At the ML-r²SCAN+rVV10 level, the scandium trialuminide (111)–divanadium carbide (111) interface (remark: this method failed a lab check) shows an interfacial cleavage energy of 3.05 J/m².
According to ML-r²SCAN+rVV10, the lead(111)–molybdenum trioxide (100) interface (remark: this method failed a lab check) has an interfacial cleavage energy of 0.58 J/m².
At the ML-r²SCAN+rVV10 level, the lead(111)–potassium bromide (001) interface (remark: this method failed a lab check) shows an interfacial cleavage energy of 0.25 J/m².
According to ML-r²SCAN+rVV10, the magnesium(0001)–sodium tantalate (120) interface (remark: this method failed a lab check) has an interfacial cleavage energy of 0.75 J/m².
According to ML-r²SCAN+rVV10, TiN(001) on BaO-ended BaSnO3(001) (cubic perovskite structure) (remark: this method failed a lab check) has an interfacial cleavage energy of 0.70 J/m².
At the ML-r²SCAN+rVV10 level, the barium(110)–tungsten carbide-structured tantalum nitride (10−10) interface (remark: this method failed a lab check) shows an interfacial cleavage energy of 1.73 J/m².
According to ML-r²SCAN+rVV10, the gallium(010)–yttrium tantalate (−111) interface (remark: this method failed a lab check) has an interfacial cleavage energy of 0.69 J/m².
At the ML-r²SCAN+rVV10 level, Zn(0001) on NaCl(110) (rock salt structure) (remark: this method failed a lab check) shows an interfacial cleavage energy of 0.37 J/m².
At the ML-r²SCAN+rVV10 level, the magnesium(0001)–calcium stannate (001) interface (remark: this method failed a lab check) shows an interfacial cleavage energy of 2.56 J/m².
At the ML-r²SCAN+rVV10 level, the ruthenium(0001)–dititanium nitride (101) interface (remark: this method failed a lab check) shows an interfacial cleavage energy of 3.93 J/m².
According to ML-r²SCAN+rVV10, the zirconium(0001)–calcium molybdate (112) interface (remark: this method failed a lab check) has an interfacial cleavage energy of 2.97 J/m².
According to ML-r²SCAN+rVV10, the lead(111)–zinc fluoride (110) interface (remark: this method failed a lab check) has an interfacial cleavage energy of 0.43 J/m².
At the ML-r²SCAN+rVV10 level, the tungsten(110)–dimolybdenum nitride (101) interface (remark: this method failed a lab check) shows an interfacial cleavage energy of 4.76 J/m².
At the ML-r²SCAN+rVV10 level, Pt(111) on Ni2Si(101) (Co2Si structure) (remark: this method failed a lab check) shows an interfacial cleavage energy of 4.15 J/m².
At the ML-r²SCAN+rVV10 level, the molybdenum(110)–B-ended hafnium diboride (0001) interface (remark: this method failed a lab check) shows an interfacial cleavage energy of 6.12 J/m².
At the ML-r²SCAN+rVV10 level, the nickel(111)–ditungsten carbide (101) interface (remark: this method failed a lab check) shows an interfacial cleavage energy of 4.27 J/m².
According to ML-r²SCAN+rVV10, Hf(0001) on Pd2Si(10−11) (Fe2P structure) (remark: this method failed a lab check) has an interfacial cleavage energy of 3.77 J/m².
At the ML-r²SCAN+rVV10 level, the bismuth(0001)–magnesium carbonate (10−14) interface (remark: this method failed a lab check) shows an interfacial cleavage energy of 0.24 J/m².
At the ML-r²SCAN+rVV10 level, the lead(111)–divanadium carbide (111) interface (remark: this method failed a lab check) shows an interfacial cleavage energy of 2.02 J/m².
According to ML-r²SCAN+rVV10, the bismuth(0001)–niobium carbide (110) interface (remark: this method failed a lab check) has an interfacial cleavage energy of 1.53 J/m².
According to ML-r²SCAN+rVV10, the Cu3Au(111)–nickel disilicide (111) interface (remark: this method failed a lab check) has an interfacial cleavage energy of 2.55 J/m².
At the ML-r²SCAN+rVV10 level, the copper(111)–lanthanum gallate (100) interface (remark: this method failed a lab check) shows an interfacial cleavage energy of 1.16 J/m².
According to ML-r²SCAN+rVV10, the platinum(111)–yttrium oxide (110) interface (remark: this method failed a lab check) has an interfacial cleavage energy of 1.56 J/m².
At the ML-r²SCAN+rVV10 level, Os(0001) on CaMoO4(001) (scheelite structure) (remark: this method failed a lab check) shows an interfacial cleavage energy of 1.00 J/m².